A V_Be× center in Be2Si5N8 (#31) (Be-rich chemical potentials) was studied in ML-r2SCAN, where its E_form equals 6.7 eV.
Within ML-r2SCAN, a V_Al× center in antiperovskite Dy3AlC (Al-rich chemical potentials) is found to have an E_form of 3.1 eV.
A V_P× center in Ba3Sc2P4 (barium scandium phosphide) (#15) (P-rich chemical potentials) was studied in ML-r2SCAN+rVV10, where its E_form equals 3.7 eV.
A V_O× center in LiGeSbO5 (#15) (O-rich chemical potentials) was studied in ML-r2SCAN, where its E_form equals 3.4 eV.
A neutral Fe vacancy in FeBAs (Cmcm) (Fe-rich) was studied in ML-r2SCAN, where its E_form equals 1.4 eV.
Within ML-r2SCAN, a V_N× center in Mn2Fe(CN)6 (#162) (N-rich chemical potentials) is found to have an E_form of 3.0 eV.
A neutral Ru vacancy in Au2Ru2In (P63/mmc) (Ru-rich) was studied in ML-r2SCAN, where its E_form equals 0.6 eV.
A V_O× center in RbZnPO4 (#4) (O-rich chemical potentials) was studied in ML-r2SCAN, where its E_form equals 4.5 eV.